crystal	symmetry	system	method	remark	result
a-Y2O3-Ta2O5 (49 mol% Ta2O5, balance Y2O3)	-	-	ML-r2SCAN+rVV10	a learned potential made the glass	density 6.9 g/cc
amorphous SiO2/HfO2 gate stack with 75% Ti–25% Nb oxide dipole layer	-	-	ML-r²SCAN	a learned potential made the glass; this method failed a lab check; the HfO2 is largely crystalline	ΔVT -0.12 V
lithium calcium hafnium nitride (Li2CaHf2N4)	R-3m	(11-23) face	ML-r2SCAN+rVV10	-	specific surface energy 1.4 J/m²
BaNa3YSb2S12	P-1	-	ML-r2SCAN+rVV10	-	predicted energy band gap 2.0 eV
a-SrO-Al2O3-SiO2 (25 mol% SiO2 and 19 mol% Al2O3, balance SrO)	-	-	ML-r2SCAN+rVV10	a learned potential made the glass	density 3.7 g/cc
SiAs	R-3m	-	ML-DD-RSH-CAM with spin-orbit coupling	-	predicted energy band gap 1.0 eV
body-centered cubic Mo(111)/rhombohedral RbTmS2(10-14) junction	-	-	ML-r2SCAN+rVV10	this method failed a lab check	separation work 1.4 J/m²
vanadium selenide (VSe)	P63/mmc	-	ML-r²SCAN	-	effective mass of holes 2.6 m₀